{"formula": "AlIr(OH)6", "sg": "P21", "xc": "ML-r²SCAN", "total (electronic + ionic) dielectric constant": 7}
{"formula": "Al0.25Ga0.75As0.875P0.125/In0.5Al0.5As0.1875P0.8125 heterojunction (substrate: GaAs(001))", "xc": "ML-HSE06 + spin-orbit coupling", "remark": "this method failed a lab check", "conduction band lineup (In0.5Al0.5As0.1875P0.8125 measured from Al0.25Ga0.75As0.875P0.125) [eV]": -0.1}
{"formula": "Ge0.90625Si0.09375/Si0.21875Ge0.6875Sn0.09375 heterojunction (substrate: Si0.875Ge0.125(001))", "xc": "ML-HSE06 + spin-orbit coupling", "remark": "this method failed a lab check", "conduction band lineup (Si0.21875Ge0.6875Sn0.09375 measured from Si0.09375Ge0.90625) [eV]": -0.1}
{"formula": "tetragonal SrPbBr2Cl2", "sg": "P4/nmm, no. 129", "xc": "ML-r²SCAN", "electronic dielectric permittivity εel (r2SCAN meta-GGA)": 4.1}
{"formula": "rhombohedral In8C3N4", "sg": "R-3m, no. 166", "case": "(0001) slab", "xc": "ML-r²SCAN", "surface energy σ [J/m^2]": 0.4}
{"formula": "ZrZn2GeN4", "sg": "P-3m1", "xc": "ML-r²SCAN", "ε∞": 8.0}
{"formula": "Li6Be3Ni3Te2O15", "sg": "Ia-3d", "xc": "ML-r2SCAN, without spin-orbit coupling, over all directions", "electron effective mass [m_e]": 0.8}
{"formula": "monoclinic Nb4CuSi3Ge", "sg": "C2/m, no. 12", "xc": "ML-r²SCAN", "G-modulus [GPa]": 111}
{"formula": "orthorhombic BaSr2CaMn2O6", "sg": "Cmc21, no. 36", "xc": "ML-r2SCANh", "remark": "without LO-TO splitting", "highest Γ-point phonon frequency [1/cm]": 582}
{"formula": "tetragonal Ba2PuScO6", "sg": "I4/m, no. 87", "xc": "ML-r²SCAN", "ΔHf [eV/atom]": -3.4}
{"formula": "rhombohedral AgSrF3", "sg": "R3m, no. 160", "xc": "ML-HSE06", "ε∞": 2.3}
{"formula": "monoclinic NBr2·6H2O", "sg": "C2/m, no. 12", "xc": "ML-HSE06", "predicted VBM–CBM gap [eV]": 3.7}
{"formula": "B2O3–SiO2–P2O5 glass (48.1 mol% B2O3, 45 mol% SiO2, 7 mol% P2O5)", "xc": "ML-r2SCAN+rVV10", "remark": "a learned potential made the glass", "mass per unit volume [g cm⁻³]": 2.1}
{"formula": "amorphous Hf72Zr14Si14 oxide", "xc": "ML-r²SCAN", "remark": "a learned potential made the glass", "static k value": 17}
{"formula": "In0.8125Ga0.1875As0.6875P0.3125/In0.5Al0.25Ga0.25As heterojunction (substrate: InP(110))", "xc": "ML-HSE06 + spin-orbit coupling", "remark": "this method failed a lab check", "valence band lineup (In0.8125Ga0.1875As0.6875P0.3125 measured from In0.5Al0.25Ga0.25As) [eV]": 0.1}
{"formula": "ZnSiP2", "sg": "I-42d", "case": "neutral Zn vacancy, Zn-rich", "xc": "ML-r²SCAN", "formation energy [eV]": 3.5}